ML estimates (not simulated directly)

According to ML-r2SCAN+rVV10 with HSE06 band edges, the Ni₃Sn₄(001)/SnF₄(001) interface (remark: this method failed a lab check) has a barrier height Φ_Bn of 0.07 eV.

According to ML-r2SCAN, orthorhombic HfTi₂B₆(010) (Imm2) has a work function of 4.30 eV.

According to ML-r2SCAN+rVV10, orthorhombic Ba₁₁Te₁₀ (Immm) has an E_form of -1.98 eV/atom.

According to ML-r2SCAN, monoclinic GeTaO₃F (P2₁/c) (temperature: 300) has a directionally averaged lattice thermal conductivity κ_l at 300 K for a monoisotopic composition (Peierls–Boltzmann equation, r2SCAN) of 3.4 W/m-K.

According to ML-r2SCAN+rVV10, ScN(100) on an YNi₂(100) substrate (remark: this method failed a lab check) has an interfacial work of separation of 2.11 J/m^2.

According to ML-r2SCAN, ZrHf on an a-Al₂O₃ substrate (remark: a learned potential made the glass; this method failed a lab check) has an effective work function (EWF) of 3.69 eV.

At the ML-r2SCAN level, an amorphous SiO₂/HfO₂ gate stack with 75% Pm–25% Zr oxide dipole layer (remark: a learned potential made the glass; this method failed a lab check; the HfO2 is largely crystalline) shows a ΔV_T of -0.441 V.

At the ML model of the study of a defect (r2SCAN+rVV10, against HSE06's band edges, with one trapped carrier's self-interaction removed) level, Sb_Se in tetragonal Zn₃BeSe₄ (I-42m) (remark: further charges may be stable) shows an energy of formation of the defect with the Fermi energy at the gap centre, in the growth limit that favours it of 1.17 eV.